Rough figures, taken from calculations and perturbed at random

formula & space group & system & theory & remark & result \\
\hline
β-SiC & - & N occupying one C site and a single C atom replacing Si side by side & approximate HSE06 & - & neutral binding energy 0.69 eV \\
monoclinic HfO2 & P21/c & Ba occupying one Hf site and H at an interstitial site on neighbouring sites & approximate HSE06 & the host may rearrange around Ba_Hf(0) & binding energy (positive if they attract) (between neutral defects) 4.57 eV \\
α-Al2O3 & - & nearest-neighbour configuration of N on the O sublattice and the Al vacancy & approximate HSE06 & N_O–v_Al can rearrange into a lower defect; the host may rearrange around v_Al(+1); v_Al can rearrange into a lower defect & complex binding energy for total charge +4 6.16 eV \\